Machine-learning estimates, not calculations

[estimated r2SCAN] Ti (P63/mmc), I substituting Ti and migrating via a Ti vacancy, hcp: diffusion barrier = 0.93 eV
[surrogate HSE06] c-BN, S on the N site paired with a F_i interstitial: stabilization energy of the pair in S_N(+1) + F_i(-1) → S_N–F_i(0) = 1.1 eV
[surrogate HSE06] monoclinic ZrO2 (P21/c), Mg on Zr's site next to Nb on Zr's site (remark: shallow levels aren't counted): location of ε(+2/+1) above the valence band edge = 0.51 eV
[surrogate r2SCAN] GeO2 (P42/mnm), vacancy-mediated C_O (V_O partner) [0], rutile: migration energy = 2.84 eV
[ML-HSE06] monoclinic HfO2, one C atom in place of a host Hf atom as a nearest neighbour of a single S atom replacing O: binding energy of the +6 complex = 3.97 eV
[surrogate HSE06] zinc-blende SiGe, C_Si-Fe_i pair, an ordered alloy: binding energy at E_F = the conduction band's bottom = 0.07 eV
[ML-estimated HSE06] wurtzite GaN, Mn in place of one Ga atom beside a Br_N substitution: complex binding energy, Br_N(+2) + Mn_Ga(0) → Br_N–Mn_Ga(+2) = 0.67 eV
[ML-predicted HSE06] ZnTe, As interstitial, q = +3, zinc-blende: migration barrier = 1.16 eV
[ML-predicted r2SCAN] SiC, C-site Mg with an adjacent C vacancy, q = -4, 3C: migration energy = 4.53 eV
[ML-HSE06] zircon-type HfSiO4, complex of substitutional Cu on the Hf site and a single Ti atom replacing Hf at nearest-neighbour separation: binding energy of the -2 complex = 0.31 eV
[ML-HSE06] cuprite Cu2O, Mg on Cu's site next to interstitial Co (remark: shallow levels aren't counted): +1/0 charge-state transition energy above the VBM = 1.23 eV
[ML-HSE06] zircon, ZrSiO4, complex of boron at a silicon site and a Sr_Si substitution: binding energy (positive if they attract) (B_Si(-1) + Sr_Si(0) → B_Si–Sr_Si(-1)) = 1.34 eV